Estimates, from a fitted model

For each compound: ML-estimated bulk modulus [GPa]; ML-estimated Debye temperature θ_D [K]; ML-estimated volume per atom [Å³ per atom]; ML-estimated thermal conductivity λ [W/(m K)]; ML-estimated enthalpy of formation [eV/atom]
Nb0.92P0.08N2, 274, 631, 10.57, 14, -0.74
Er3 Nd1 S6, 79, 280, 22.7, 1.5, -2.3
Ni2Mo3C0.29N0.71, 343, 517, 12.10, 11, -0.20
Ca2 Cd1 F7 Na1, 70, 389, 13.32, 1.7, -3.5
EuH5C4SeN2O7, 33.4, 319, 10.86, 1.8, -1.2
As1 Bi1 La1 O6 Rb1, 56, 271, 16.71, 1.1, -2.2
Mg1 Ni1, 86, 396, 14.40, 120, -0.15
Al1 O6 Rb1 Si2, 55, 496, 14.49, 2.8, -3.1
Eu2H1.8Br4.2Mg (P-3m1), 28.1, 191, 24.0, 1.5, -1.8
LaV2, 68, 180, 20.5, 7.0, 0.10
As2 Y1, 76, 312, 21.8, 5.3, -1.0
Lu0.75Y0.25VO4, 141, 420, 13.02, 6.6, -3.1
Ga1 Sc3, 70, 345, 21.5, 9, -0.49
rubidium triiodide, 6.3, 91.2, 45.6, 0.46, -0.9
As7 Si4 Sr1 Yb1, 58, 276, 22.5, 2.3, -0.54
C1 Ga1 V2, 191, 592, 11.96, 31, -0.49